Surrogate-model predictions

* I41/amd Sn(101) on P4/mmm NbIr(100): ML-predicted r2SCAN+rVV10 interface separation energy 3.59 J m-2
* FeNi<sub>3</sub> (110) on SrMg (100): ML-predicted r2SCAN+rVV10 interface separation energy 2.72 J m-2
* BiTaO<sub>4</sub> (010) on MgAl<sub>2</sub>O<sub>4</sub> (111): ML-predicted r2SCAN+rVV10 interface separation energy 2.41 J m-2
* YPt<sub>2</sub> (111) on GaPO<sub>4</sub> (0001): ML-predicted r2SCAN+rVV10 (remark: this method failed a lab check: work of separation) interface separation energy 3.32 J m-2
* Ba (110) deposited on Mg-terminated MgB<sub>2</sub> (0001): ML-predicted r2SCAN+rVV10 (remark: this method has passed no lab check, and failed one on pairs that react) work of interfacial separation per unit area 1.07 J m-2
* SnO (001) on La<sub>2</sub>TiO<sub>5</sub> (001): ML-predicted r2SCAN+rVV10 interface separation energy 0.54 J m-2
* P42/mnm IrO2(101) on P63/mmc Ru(10-10): ML-predicted r2SCAN+rVV10 interface separation energy 4.21 J m-2
* InBi (102) on Co<sub>2</sub>Si (001): ML-predicted r2SCAN+rVV10 interface separation energy 1.88 J m-2
* CdCN<sub>2</sub> (01-12) on MgSc<sub>2</sub>S<sub>4</sub> (100): ML-predicted r2SCAN+rVV10 interface separation energy 0.56 J m-2
* Pb (001) deposited on C49-structured TiSi<sub>2</sub> (001): ML-predicted r2SCAN+rVV10 (remark: this method has passed no lab check, and failed one on pairs that react) work of interfacial separation per unit area 1.22 J m-2
* Pnma Sr3SiO(100) on Pm-3m Sr3BiN(110): ML-predicted r2SCAN+rVV10 interface separation energy 1.68 J m-2
* TiSi (001) on zinc-blende BN (110): ML-predicted r2SCAN+rVV10 (remark: this method failed a lab check: work of separation) interface separation energy 1.42 J m-2
* P6/mmm ThNi2(0001) on I4/mmm In(001): ML-predicted r2SCAN+rVV10 interface separation energy 2.82 J m-2
* CuAl (11-2) on LaOBr (001): ML-predicted r2SCAN+rVV10 (remark: this method failed a lab check: work of separation) interface separation energy 0.32 J m-2
* Fm-3m Co2MnAl(110) on Fm-3m SrS(100): ML-predicted r2SCAN+rVV10 (remark: this method failed a lab check: work of separation) interface separation energy 0.9 J m-2
* Mo<sub>5</sub>Ge<sub>3</sub> (110) on Al (111): ML-predicted r2SCAN+rVV10 interface separation energy 3.28 J m-2
* YSi (001) on Ti (10-10): ML-predicted r2SCAN+rVV10 interface separation energy 2.97 J m-2
* Fm-3m Cu(111) on Pnma BaI2(100): ML-predicted r2SCAN+rVV10 (remark: this method failed a lab check: work of separation) interface separation energy 0.57 J m-2
* Gd<sub>2</sub>BiO<sub>2</sub> (101) on HgIn (10-14): ML-predicted r2SCAN+rVV10 interface separation energy 1.01 J m-2
* Ru<sub>5</sub>Si<sub>3</sub> (100) on ScGe (010): ML-predicted r2SCAN+rVV10 interface separation energy 3.59 J m-2
* YB<sub>12</sub> (111) on Pa (101): ML-predicted r2SCAN+rVV10 interface separation energy 5.33 J m-2
* Cmcm LaRh(010) on P63/mcm Zr5Ge3(10-10): ML-predicted r2SCAN+rVV10 interface separation energy 2.46 J m-2
* Nb<sub>3</sub>Al<sub>2</sub>C (100) on ZnAl<sub>2</sub>S<sub>4</sub> (100): ML-predicted r2SCAN+rVV10 (remark: this method failed a lab check: work of separation) interface separation energy 2.1 J m-2
* LiNbO<sub>3</sub> (11-20) on cubic ZnS (110): ML-predicted r2SCAN+rVV10 interface separation energy 0.81 J m-2